Estimates for ideal, clean interfaces

formula & theory & remark & ideal work of separation [J/m^2] \\
\hline
cubic ScPt(110) on top of cubic BeS(110) & surrogate r2SCAN+rVV10 & this method failed a lab check: work of separation & 1.45 \\
cubic Nb3Au(110) on top of cubic Ir(111) & surrogate r2SCAN+rVV10 & - & 5.87 \\
tetragonal TaTe4(100) on top of cubic SrHg(110) & surrogate r2SCAN+rVV10 & - & 1.23 \\
GaSe(0001) (P-6m2) on top of rhombohedral NiBr2(0001) & surrogate r2SCAN+rVV10 & - & 0.27 \\
tetragonal WSi2(101) on top of rhombohedral Ni3S2(10-11) & surrogate r2SCAN+rVV10 & - & 1.91 \\
Im-3m Ta(100) on Pm-3m LaMg(110) & surrogate r2SCAN+rVV10 & - & 2.75 \\
hexagonal MgMoN2(10-10) on top of trigonal MgBe2N2(0001) & surrogate r2SCAN+rVV10 & - & 0.96 \\
film of Be(0001) on HfO2(111) (baddeleyite structure) & surrogate r2SCAN+rVV10 & this method failed a lab check: a work of adhesion's change between two substrates & 1.09 \\
tetragonal YSi2(001) on top of orthorhombic YSi(001) & surrogate r2SCAN+rVV10 & - & 1.87 \\
hexagonal NbB2(10-11) on top of tetragonal TiH2(101) & surrogate r2SCAN+rVV10 & - & 2.53 \\
cubic Co2MnSn(100) on top of orthorhombic FeAl3Si2(001) & surrogate r2SCAN+rVV10 & - & 4.57 \\
cubic TmTl(110) on top of monoclinic Bi2Se3O10(100) & surrogate r2SCAN+rVV10 & this method failed a lab check: work of separation & 3.07 \\
P-3m1 SrMg2Bi2(10-11) on P-3m1 Ce2N2Se(01-11) & surrogate r2SCAN+rVV10 & - & 0.82 \\
monoclinic Cu6Sn5(100) on top of cubic Mo3Si(110) & surrogate r2SCAN+rVV10 & - & 3.8 \\
trigonal IrGe4(10-10) on top of cubic CoSi2(111) & surrogate r2SCAN+rVV10 & - & 2.46 \\
TaN(10-10) (P-6m2) on top of hexagonal VB2(10-11) & surrogate r2SCAN+rVV10 & - & 2.18 \\
cubic AlAs(110) on top of orthorhombic NdScO3(100) & surrogate r2SCAN+rVV10 & - & 1.95 \\
tetragonal MoO2(100) on top of tetragonal Pt3Ge(101) & surrogate r2SCAN+rVV10 & - & 1.46 \\
cubic Ni(111) on top of cubic TmIn3(111) & surrogate r2SCAN+rVV10 & - & 3.02 \\
tetragonal WO3(001) on top of monoclinic GdTaO4(001) & surrogate r2SCAN+rVV10 & - & 0.79 \\
trigonal Ti6O(10-10) on top of tetragonal Hf2Ge(112) & surrogate r2SCAN+rVV10 & - & 4.22 \\
cubic ZrRu(110) on top of cubic FeSi(110) & surrogate r2SCAN+rVV10 & this method failed a lab check: work of separation & 4.38 \\
hexagonal ZrB2(0001) on top of cubic Pd(110) & surrogate r2SCAN+rVV10 & - & 5.44 \\
film of Ti(0001) on VB(101) (CrB type) & surrogate r2SCAN+rVV10 & this method has passed no lab check, and failed one on pairs that react & 4.92 \\
I41/amd Zr9S2(001) on Pm-3m YZn(100) & surrogate r2SCAN+rVV10 & - & 3.28 \\
P6222 TaGe2(0001) on C2/c Nb2O5(100) & surrogate r2SCAN+rVV10 & this method failed a lab check: work of separation & 1.51 \\
hexagonal Pt2Si3(0001) on top of hexagonal BaAgP(0001) & surrogate r2SCAN+rVV10 & this method failed a lab check: work of separation & 0.86 \\
P42/mnm RuO2(110) on R-3m Ba3Nb2O8(01-12) & surrogate r2SCAN+rVV10 & this method failed a lab check: work of separation & 1.27 \\
tetragonal Ni3P(110) on top of cubic Mo3Ga(110) & surrogate r2SCAN+rVV10 & - & 4.37 \\
TiO2(101) (P42/mnm) on top of orthorhombic OsAs2(010) & surrogate r2SCAN+rVV10 & - & 0.72 \\
hexagonal Lu(0001) on top of cubic Mo(110) & surrogate r2SCAN+rVV10 & - & 3.76 \\
hexagonal WC(10-10) on top of trigonal AgScSe2(10-10) & surrogate r2SCAN+rVV10 & this method failed a lab check: work of separation & 1.36 \\